formula & functional & remark & result \\
\hline
Zn0.9375Cd0.0625Se0.625Te0.375/In0.25Al0.75As0.8125Sb0.1875 on InP(001) & ML-HSE06 + SOC & this method failed a lab check & Ev(Zn0.9375Cd0.0625Se0.625Te0.375) - Ev(In0.25Al0.75As0.8125Sb0.1875) -0.32 eV \\
Al0.875Ga0.125As0.1875P0.6875Sb0.125/AlxGa1−xP (x = 0.5) heterojunction, pseudomorphic on Zn0.1875Mg0.8125S(110) & ML-HSE06 + SOC & this method failed a lab check & Ev(Al0.875Ga0.125As0.1875P0.6875Sb0.125) - Ev(Al0.5Ga0.5P) 0.24 eV \\